This document contains no calculations or measurements, only machine-learned estimates of what each named method would give. Some random noise has been added.

In the surrogate HSE06 hybrid DFT description of the Hf–Zr complex (Hf_Si–Zr_Ge) in zinc-blende Si₀.₅Ge₀.₅ (compositionally ordered alloy), the E_bind (neutral pair from neutral constituents, positive = bound) is 2.2 eV.
At the surrogate HSE06 hybrid DFT level, the total binding energy (fully separated minus clustered, neutral charge states throughout) for a dopant-vacancy complex of composition N2BeV in diamond-cubic Ge (Fd-3m) is 4.05 eV.
When Ba on Si's site next to interstitial Zn in zinc-blende SiGe (F-43m, an ordered alloy) is treated with surrogate HSE06 hybrid DFT, the E<sub>bind</sub> for neutral pair from neutral constituents (positive means attraction) is 3.0 eV.
System: the Au$_{\mathrm{Si}}$-Li$_{\mathrm{Si}}$ associate in Si (silicon); functional: surrogate HSE06 hybrid DFT; pair binding energy for neutral pair from neutral constituents (energy released on pairing): 1.4 eV.
Here the attachment energy (one extra neutral interstitial joining a neutral cluster, positive if bound) for a single niobium interstitial bound to the Bi4V cluster in Si is given by surrogate HSE06 hybrid DFT as 0.7 eV.
For nitrogen substituting for germanium paired with tungsten substituting for germanium in zinc blende Si₀.₅Ge₀.₅ (ordered alloy structure), we find the surrogate HSE06 hybrid DFT binding energy (positive if they attract) (between neutral defects) to be 1.6 eV.
Method: surrogate HSE06 hybrid DFT; property: binding energy E_b (neutral defects, isolated defects minus complex); structure: the Al(Si)–Se(Ge) pair in zinc blende SiGe (an ordered alloy); value: about 2.3 eV.
Surrogate HSE06 hybrid DFT total binding energy for the vacancy-centred CSbV cluster in diamond-cubic germanium (#227) (remark: all defects neutral): 1.92 eV.
According to surrogate HSE06 hybrid DFT, the interstitial detachment energy (cost of moving the added interstitial far from the cluster, all species neutral) for a vacancy whose nearest neighbours include one Sn in diamond-cubic germanium with a single lithium interstitial attached equals about 1.1 eV.
Within the surrogate HSE06 hybrid DFT approximation, the pairing energy (energy released on pairing) for neutral pair from neutral constituents for La on Ge's site next to Ti on Ge's site in diamond-cubic Ge (Fd-3m) takes the value 2.2 eV.
For a system consisting of the vacancy-centred Se3BiV cluster in diamond cubic Si (Fd-3m), the surrogate HSE06 hybrid DFT total binding energy (fully separated minus clustered, neutral charge states throughout) is 9.4 eV.
Question: For an interstitial niobium atom next to magnesium at the silicon position (Nbᵢ–Mg(Si)) in zinc blende Si₀.₅Ge₀.₅ (F-43m, cubic, ordered alloy structure), what is the Eb (neutral pair from neutral constituents, isolated defects minus complex) in surrogate HSE06 hybrid DFT? Answer: about 1.98 eV.
Within surrogate HSE06 hybrid DFT, the pair binding energy (neutral pair from neutral constituents, positive means attraction) for a Zr–O defect pair (Zr<sub>Si</sub>–O<sub>i</sub>) in zinc-blende Si<sub>0.5</sub>Ge<sub>0.5</sub> (chemically ordered alloy) comes to 1.3 eV.
The surrogate HSE06 hybrid DFT number for the total complex binding energy (summed formation energies of the neutral constituents minus that of the neutral cluster) of a vacancy decorated with two Sb and one Se on adjacent substitutional sites in Si-I is 5.8 eV.
Modelling the In-Mg pair (In_Ge–Mg_Ge) in Ge with surrogate HSE06 hybrid DFT, one finds that the association energy (neutral pair from neutral constituents, positive means attraction) is about 0.3 eV.
